Machine-learning estimates, not calculations

Crystal; Space group; System; Functional; Migration barrier [eV]
germanium(IV) oxide; P42/mnm; H_i diffusion, rutile, singly negative; ML-HSE06 hybrid DFT; 0.79
GaP; F-43m; Ta migration by the interstitial mechanism, zinc-blende, charge +5; estimated r2SCAN meta-GGA; 2.25
carborundum; F-43m; diffusion of Si-site O via Si vacancies, 3C, doubly positive; surrogate r2SCAN meta-GGA; 7.38
zirconium(IV) oxide; P42/nmc; Lu_i diffusion, tetragonal, triply positive; ML-estimated r2SCAN meta-GGA; 2.3
Al2O3; R-3c; Re migration by the vacancy mechanism, corundum, on Al's site, paired with a vacancy of Al, charge +1; ML-predicted r2SCAN meta-GGA; 3.09
ZnTe; F-43m; H migration by the interstitial mechanism, zinc-blende, charge +1; ML-estimated HSE06 hybrid DFT; 0.53
titanium(IV) oxide; P42/mnm; interstitial vanadium diffusion, rutile, triply positive; ML-predicted HSE06 hybrid DFT; 1.13